Every entry in this file is a machine-learned estimate of what the listed functional would return, not a calculated or measured result. Some random noise has been added.

The segregation energy per dopant atom that estimated r2SCAN assigns to one S atom in place of a host Si atom at the plane of contact between Ta (bcc) and Si(001) (remark: an idealized interface) is -1.8 eV.
System: the first-neighbour pair formed by Sb at a site normally held by O and the Se-on-O substitution in SnO2; functional: estimated HSE06; association energy (energy released on pairing, with all species neutral): 0.4 eV.
For one Y atom in place of a host Hf atom adjacent to O at an interstitial site in hafnon, HfSiO4, the defect-pair binding energy (all species neutral, positive for attraction) at the estimated HSE06 level of theory is 1.3 eV.
This section concerns P occupying one As site next to one Ti atom in an interstitial position in InGaAs2 (remark: all defects neutral), whose defect-defect binding energy in estimated HSE06 is 0.6 eV.
Q: What is the estimated HSE06 pair binding strength (energy by which the neutral pair lies below its separate neutral constituents) for the 1NN complex of the P_N substitutional defect with a single Mo atom replacing N in orthorhombic Si2N2O? A: 0.9 eV.
In the case of the Sb-on-Ge substitution at the Ge(001) face beneath a layer of Zr2Ag (relaxed from COD 1509570) (remark: an idealized interface), the interface segregation energy from estimated r2SCAN is -0.9 eV.
For the work of adhesion (energy per area to part the interface into relaxed surfaces, leaving the impurity where the energy is lower) for an overlayer of Sn(100) on lithiophosphate-type Li3PO4(110) with S at 0.58 monolayer coverage at the buried interface (remark: not checked against measurements), the estimated r2SCAN value is 0.00 J/m2.
According to estimated r2SCAN, the best-site segregation energy (interface minus semiconductor interior) for P occupying one Si site sitting between the Ti film and the Si(001) surface (remark: an idealized interface) equals -1.0 eV.
In the estimated HSE06 description of Si3N4 (P63/m) containing one P atom in place of a host N atom and Te at a site normally held by N as nearest neighbours, the binding energy (neutral pair relative to its separate neutral parts, positive if bound) is about 1.0 eV.
The estimated r2SCAN data give the relaxed adhesion energy (work per area to split the interface, minimized over which surface keeps the impurity) for the Rh(111)/O-ended PtCoO2(0001) (delafossite structure) interface with Ti at 12.5 atoms per nm² (remark: not checked against measurements) as about 5.76 J/m².
As for substitutional Mn on the N site with an extra Cr atom between lattice sites as its nearest neighbour in Si2N2O (remark: all defects neutral), the defect-pair binding energy with estimated HSE06 comes out at 4.7 eV.
For an interstitial Sc atom in the interfacial region of LaGe (relaxed from COD 7222537)/Si(111) (remark: an idealized interface), we find the estimated r2SCAN interfacial segregation energy to be -1.6 eV.
Evaluating the binding energy (cost of moving the two defects far apart, all species neutral) for Pt substituting for Cu next to the Sb_O substitutional defect in cuprite Cu2O with estimated HSE06 gives about 1.8 eV.
